Properties predicted by machine learning for known or invented materials (not simulated directly).

ML-r²SCAN+rVV10 run on Al3Sc(111) on ZrO2(100) (polar orthorhombic hafnia structure) (remark: this method failed a lab check) finished: work of separation = 1.5 J/m²